Estimated by a model fitted to DFT

crystal; symmetry; system; functional; remark; result
corundum alumina; -; Sbᵢ migration, q = +3; ML-estimated r²SCAN; -; migration barrier 3.18 eV
monoclinic hafnium oxide; P2₁/c, no. 14; Coᵢ–Coᵢ; ML-predicted HSE06; shallow levels aren't counted; (0/1-) level relative to the valence band maximum 4.97 eV
zinc-blende AlAs; F-43m; Te on As's site next to interstitial N; ML-estimated HSE06; -; complex binding energy (> 0 is attractive) for E_F at midgap 0.66 eV
3C-silicon carbide; -; diffusion of silicon-site iron via silicon vacancies, q = 0; ML-predicted r²SCAN; -; migration barrier 4.9 eV
zinc-blende SiGe; -; Geᵢ–Oᵢ, alloy in an ordered configuration; ML-estimated HSE06; shallow levels aren't counted; (2+/0) level relative to the valence band maximum 0.51 eV
rutile titanium dioxide; -; Li(Ti)–N(O); ML-predicted HSE06; shallow levels aren't counted; (2+/1+) level relative to the valence band maximum 1.78 eV
gallium nitride; -; Va(Ga)–Kᵢ; ML-HSE06; -; complex binding energy (> 0 is attractive) for E_F at the VBM 0.58 eV
ordered zinc-blende GaInAs₂; -; Feᵢ migration, q = +3; surrogate HSE06; -; migration barrier 0.91 eV
bixbyite indium oxide; Ia-3, no. 206; Al(In)–Br(O); ML-predicted HSE06; shallow levels aren't counted; (4+/3+) level relative to the valence band maximum 0.04 eV
ZrSiO4; I41/amd; Fe on Si's site next to interstitial Co; surrogate HSE06; shallow levels aren't counted; (2-/3-) level's depth below the conduction band minimum 0.08 eV
YOF; R-3m; Be migration by the interstitial mechanism, rhombohedral, charge +2; ML-r²SCAN; -; migration barrier 0.98 eV
HZO; Pc, no. 7; Ca(Hf)–Si(Hf), alloy in an ordered configuration; ML-predicted HSE06; -; complex binding energy (> 0 is attractive) for E_F at midgap 0.54 eV
zinc telluride; -; Mnᵢ migration, q = +3; ML-r²SCAN; -; migration barrier 0.84 eV
wurtzite ZnO; P63mc; In on Zn's site next to Zr on Zn's site; surrogate HSE06; -; complex binding energy (> 0 is attractive) for E_F at the CBM -0.88 eV
h-boron nitride; -; C(N)–F(N); estimated HSE06; shallow levels aren't counted; (1+/0) level relative to the valence band maximum 3.62 eV
hexagonal lanthanum oxide; -; Va(O)–Naᵢ; surrogate HSE06; shallow levels aren't counted; (2+/1+) level relative to the valence band maximum 3.76 eV